Estimates for ideal, clean interfaces

cubic LiGa(111) grown on hexagonal YGa₂(101̄1); estimated r2SCAN+rVV10; separation work 1.3 J m⁻²
cubic ErAs(100) grown on tetragonal GeO₂(100); estimated r2SCAN+rVV10 (remark: this method failed a lab check: work of separation); separation work 0.9 J m⁻²
orthorhombic PtGe₂(010) grown on hexagonal WSe₂(0001); estimated r2SCAN+rVV10 (remark: this method failed a lab check: work of separation); separation work 0.36 J m⁻²
W(111) (Pm3̄n) grown on tetragonal TiAl₃(101); estimated r2SCAN+rVV10; separation work 4.92 J m⁻²
tetragonal RuO₂(110) grown on tetragonal Ta₂Ni(101); estimated r2SCAN+rVV10; separation work 4.72 J m⁻²
tetragonal MnPt(101) grown on tetragonal TiGa₃(101); estimated r2SCAN+rVV10; separation work 3.32 J m⁻²
cubic MgO(100) grown on cubic Cu₃TaTe₄(100); estimated r2SCAN+rVV10; separation work 0.61 J m⁻²
tetragonal WSi₂(001) grown on cubic CdTe(111)B; estimated r2SCAN+rVV10 (remark: this method failed a lab check: work of separation); separation work 0.78 J m⁻²